These calculated values have been blurred a little, so none is exact.

Question: For the magnesium–vacancy complex (Mg(Si)–V(N)) in β-silicon nitride (#176), what is the pairing energy (positive means attraction) for (Mg(Si)-V(N))′′′ from Mg(Si)′′ + V(N)′ in approximate HSE06 hybrid DFT? Answer: -0.49 eV.
For Ta on Sn's site next to a vacancy of O in rutile SnO2 (P42/mnm), the lowest energy found at a separation of 4.26 Å relative to the nearest-neighbor pair (charge state +3) expected from approximate r2SCAN meta-GGA is about -0.25 eV.
The pairing energy (positive means attraction) for neutral defects that approximate HSE06 hybrid DFT assigns to Si on Hf's site next to a vacancy of O in monoclinic HfO2 (P21/c) is about 0.38 eV.
Entry for the carbon–molybdenum complex (C(S)–Mo(W)) in 2H-tungsten disulphide (#194): approximate HSE06 hybrid DFT transition level ε(0/-) measured from the VBM = 0.66 eV.
The approximate HSE06 hybrid DFT number for the pairing energy (positive means attraction) for neutral defects of a sulfur–zinc divacancy (V(S)–V(Zn)) in zinc-blende ZnS (#216) is 4.01 eV.
The segregation energy from bulk Ge that approximate HSE06 hybrid DFT assigns to Sb in place of Ge or Si at the interface of Si0.5Ge0.5 on Ge(001) (1.55×10¹⁴ per cm²) (remark: the alloy is an ordered stand-in) is -0.13 eV.
Estimated metastable transition level ε(0/-) measured down from the CBM for the fluorine–sulfur complex (F(O)–S(O)) in baddeleyite-type hafnia (remark: a level of F_O–S_O may be missing) (approximate HSE06 hybrid DFT): about 0.2 eV.
The approximate r2SCAN meta-GGA number for the segregation energy E_seg from the Si0.75Ge0.25 interior of interstitial lithium at the interface of Si0.75Ge0.25 grown on (110)-oriented silicon (0.6 x 10^14 cm^-2) (remark: the alloy is an ordered stand-in) is about 0.0 eV.
The approximate HSE06 hybrid DFT value of the highest transition state energy for dopant hopping for diffusion of the In(Hf)-V(Hf) complex in monoclinic hafnia (#14, q = -5) (remark: The guest and the vacancy have formal charges of one sign, so they may repel, and be kept together only by the definition) is about 1.16 eV.
Result for the carbon–magnesium complex (C(O)–Mg(Zr)) in monoclinic zirconium dioxide (remark: C_O(+6) may not be converged), approximate PBE0 level, pairing energy (positive means attraction) for (C(O)-Mg(Zr))•••• from C(O)•••••• + Mg(Zr)′′: 3.6 eV.
For crystalline Zr3HfN4 on top of a-HfO2, with 4.5 O/nm² at the interface (remark: a learned potential made the glass), the work of adhesion W_ad for rigid separation expected from approximate r2SCAN meta-GGA is about 4.4 J/m2.
For a system consisting of K(i) migration in ordered zinc-blende In0.5Ga0.5As (#115, q = +1), the approximate r2SCAN meta-GGA upper limit of the migration energy within the (0 0 1) plane is about 1.0 eV.
